Formula; Space group; System; Method; Remark; VBM depth below vacuum [eV]
SnAgTlF₆; P312; (11-20) surface, from the bulk band edges; ML-r²SCAN; -; 7.0
C₅H₅BF₃NO; P-1; (112) surface, from the bulk band edges; ML-r²SCAN; -; 6.8
WHo₂O₆; P2₁2₁2₁; (001) surface, from the bulk band edges; ML-r²SCAN; 4f levels left out; 7.8
C₇H₃NO₄Pb; P2₁/c; (100) surface, from the bulk band edges; ML-HSE; -; 6.2
Mg₂BaAs₂; P-3m1; (10-10) surface, from the bulk band edges; ML-HSE; -; 3.1
ThAl₂CaO₆; I4₁/a; (101) surface, from the bulk band edges; ML-HSE; -; 6.9
Sc₇NiCl₁₂; R-3; (31-42) surface, from the bulk band edges; ML-r²SCAN+rVV10; -; 3.7
ordered Hg₀.₅Cd₀.₅S; P-4m2; (112) surface, from the bulk band edges; ML-HSE; -; 6.4
lead disulfide (PbS₂); C2/m; (110) surface, from the bulk band edges; ML-r²SCAN+rVV10; -; 5.3
silver iron disulfide (AgFeS₂); Pna2₁; (010) surface, from the bulk band edges; ML-r²SCAN; -; 6.2
ordered CuSn₀.₁₂₅Ge₀.₈₇₅ON; Cm; (001) surface, from the bulk band edges; ML-HSE; -; 6.1
TaAlS₄; P-42c; (001) surface, from the bulk band edges; ML-HSE; -; 6.7
Ti₂La₄Ca₂RaO₁₃; P-1; (11-1) surface, from the bulk band edges; ML-HSE; -; 5.8
Ca2NbN3; C2/c; (001) surface, from the bulk band edges; ML-r²SCAN; -; 4.3
ordered CaSnAs₁.₅P₀.₅; C2; (001) surface, from the bulk band edges; ML-HSE; -; 4.3
Bi₂OSe₂; P4/nmm; (001) surface, from the bulk band edges; ML-r²SCAN+rVV10; -; 5.4
AgRbSO₄; P31c; (0001) surface, from the bulk band edges; ML-r²SCAN; -; 4.8
Bi2NiMnO6; C2/c; (101) surface, from the bulk band edges; ML-r²SCAN+U; -; 5.3
HoHSe; P-6m2; (10-10) surface, from the bulk band edges; ML-r²SCAN; 4f levels left out; 5.3
V₂Lu₃YBa₂O₁₃; I-4m2; (110) surface, from the bulk band edges; ML-r²SCAN; -; 5.9
TiZnLi₂O₄; Pmn2₁; (110) surface, from the bulk band edges; ML-HSE; -; 7.2
Zr₃O₃N₂; Cm; (010) surface, from the bulk band edges; ML-r²SCAN; -; 5.4
V₃LaS₉; C2/c; (001) surface, from the bulk band edges; ML-HSE; -; 6.5
Gd₂SiO₄CN₂; P-1; (001) surface, from the bulk band edges; ML-r²SCAN; -; 6.0
CdIn6Sn3MoO16; C2/c; (111) surface, from the bulk band edges; ML-HSE; -; 5.1
InBH₄; P4₂/nmc; (210) surface, from the bulk band edges; ML-r²SCAN; -; 5.9
NaCoF3; Cmcm; (310) surface, from the bulk band edges; ML-HSE; -; 6.7
InYBa₂S₅; Cmc2₁; (010) surface, from the bulk band edges; ML-r²SCAN; -; 6.4
Ca₂MgS₃; Cmc2₁; (100) surface, from the bulk band edges; ML-r²SCAN; -; 5.6
NiSc2O4; P4122; (001) surface, from the bulk band edges; ML-r²SCAN+U; -; 5.2
MgCa₂O₃; P-3m1; (10-11) surface, from the bulk band edges; ML-r²SCAN; -; 4.1
barium carbodiimide (BaCN₂); Pnma; (110) surface, from the bulk band edges; ML-r²SCAN; -; 4.5